Surrogate-model predictions

4H-silicon carbide (space group P63mc), Pd–Sb defect pair (Pd_C–Sb_C) by ML-predicted HSE06 => pair binding energy (EF at the VBM, energy released on pairing) -0.47 eV